Estimates, from a fitted model

# ML-estimated bulk modulus [GPa]; ML-estimated energy of formation [eV per atom]; ML-estimated total thermal conductivity [W/(m K)]; ML-estimated volume per atom [Å³]; ML-estimated Debye temperature [K]
Tl$_{5}$V$_{2}$F$_{21}$ 24.6 -2.29 0.77 15.8 172
ZrSe2O8 63 -1.56 3.37 13.4 379
Tl1.25Rb3.75NbO5 31.9 -1.97 0.72 22 189
As$_{3}$Pt 147 -0.41 9.7 19.4 319
Sc1.75In0.25O3 186 -3.66 6.3 11.8 626
CuGe 102 0.00 53 15.1 330
Pt(CN)2 27.3 0.29 7.0 16.9 199
P$_{4}$H$_{4}$BrNO$_{6}$ 18.3 -1.37 1.84 13.4 275
Ru3InC2 (P63/mmc) 222 0.03 18.1 12.2 395
NdCoSbO 95 -1.73 7.4 18.6 302
Mg$_{3}$Al$_{2}$C$_{3}$O$_{12}$ 125 -2.57 4.72 9.2 720
KV$_{2}$CuSe$_{5}$ 33.1 -0.83 0.81 22 182
trigonal Rb$_{1.4}$Cs$_{0.6}$TcF$_{6}$ (P$\bar{3}$m1, trigonal) 24.6 -2.81 1.03 17.4 213
NdGdO$_{3}$ 141 -3.76 2.09 15.0 393
Ti0.56Sn0.44O2 (P42/mnm) 208 -2.69 10.7 11.0 657
InPt2 187 -0.49 14.0 16.7 228